# Predictions of a model fitted to DFT for known or invented materials (not simulated directly)

Task: estimate the ML-r2SCAN+rVV10 result for orthorhombic strontium zirconate (010) grown on manganese antimonide (10-10) (remark: this method failed a lab check).
Answer: work of separation 0.66 J/m²

Q: What does ML-r2SCAN meta-GGA give for VAlMg6 [I4/mmm, No. 139]?
A: The shear modulus is 29.9 GPa.